Machine-learning estimates, not calculations

## interface between Rh(111) and TiO$_2$(001) (anatase type)
estimated r2SCAN+rVV10 results
remark: this method failed a lab check: a work of adhesion's change between two substrates
work of separation: 1.51 J/m2

## P63/mcm Nb5N6(10-10) on Pm-3m Cu3Au(100)
estimated r2SCAN+rVV10 results
work of separation: 3.45 J/m2

## Nb$_5$Te$_4$(110)/MgI$_2$(0001)
estimated r2SCAN+rVV10 results
remark: this method failed a lab check: work of separation
work of separation: 0.2 J/m2

## Ti$_2$C(111)/ThSiO$_4$(110)
estimated r2SCAN+rVV10 results
remark: this method failed a lab check: work of separation
work of separation: 2.6 J/m2